Learned estimates of DFT results for materials that may not exist (not first-principles results).

compound	symmetry	system	functional	γ_surf [J/m^2]
CeCuB9	C2/m	(40-1) surface	ML-r²SCAN	1.81